Y₃IrPt₂In₂Sn (Amm2); ML-DFT (r2SCAN); shear modulus of elasticity 40 GPa
BaTaSbO₆ (Pna2₁); ML-DFT (r2SCAN); shear modulus of elasticity 65 GPa
Ti₄UCo₅ (P4/mmm); ML-DFT (r2SCAN); shear modulus of elasticity 76 GPa
Ni₈Al₂Si (C2/m); ML-DFT (r2SCAN); shear modulus of elasticity 70 GPa
Ac₂Hf₂O₇ (Fd3̄m); ML-DFT (r2SCAN); shear modulus of elasticity 91 GPa
Cr₉S (P4/nmm); ML-r²SCAN+D4; shear modulus of elasticity 70 GPa
K₄Nb₂Si₈O₂₃ (P1̄); ML-DFT (r2SCAN); shear modulus of elasticity 36 GPa
Mg2Zn5Ge2Au3 (I4/mmm); ML-DFT (r2SCAN); shear modulus of elasticity 23 GPa